Values estimated by a neural network

formula, space group, case, functional, remark, result
Sc2HfNbN4, P2/m, -, ML-DFT-r2SCAN, -, Poisson ratio 0.219
Sr5Hf4Cu, P4/mmm, -, ML-DFT-r2SCAN, -, mean acoustic wave velocity 2.00 km s⁻¹
Hf1 Ir1 O6 Sr1, No. 149, T = 300 K, ML-DFT-r2SCAN, -, wavenumber below which vibrational modes carry 90% of the heat current 123 cm-1
As3 Ba3 Ni2, No. 63, -, ML-DFT-r2SCAN, -, resistivity × MFP along the best axis 21.4 ×10⁻¹⁶ Ω m²
Br6 Cs2 Sn1 Sr1, No. 123, -, ML-r2SCAN+rVV10 shifted to the HSE06 gap, -, ordinary-ray index of refraction at a wavelength of 589 nm 2.33
MgHo2CuSe4, Cmcm, -, ML-r2SCAN and r2SCAN+rVV10, -, electronic zero-frequency reflectivity R(0) 0.233
Ba3 H2 O6 Si2, No. 143, -, ML-r2SCAN+rVV10, -, spacing of the two lowest CBs 0.21 eV
Cu5 Pt5 Zn4, No. 143, -, ML-DFT-r2SCAN, -, resistivity × MFP along the best axis 12.8 ×10⁻¹⁶ Ω m²
IrSn/H-terminated diamond (110) stack, -, -, ML-r2SCAN with HSE06 band edges, this method failed a lab check, p-SBH 0.33 eV
P63/mmc NiAs(10-10) on P21/c Pb2O3(100), -, -, ML-r2SCAN+rVV10, -, shortest film–substrate distance 1.76 Å
B2 H8 Zn1, No. 98, -, ML-r2SCAN shifted to the HSE06 gap, -, refractive index along the c axis at 589 nm 1.67
NbRh3 on diamond(110), -, -, ML-r2SCAN with HSE06 band edges, this method failed a lab check, p-SBH 1.03 eV
N2 Te6 V1, No. 15, -, ML-r2SCAN+U, -, width of the magnon spectrum 46 meV
Ge7 O16 Sr2, No. 148, -, ML-DFT-r2SCAN, -, electronic band gap at the r2SCAN level without SOC 3.84 eV
NaMgBO3, P63/mmc, -, ML-r2SCAN+rVV10, -, density 2.91 g/cm^3
Bi1 Mn2 Ni4 Sn1, No. 123, -, ML-DFT-r2SCAN, -, spin polarization at the Fermi level -18 %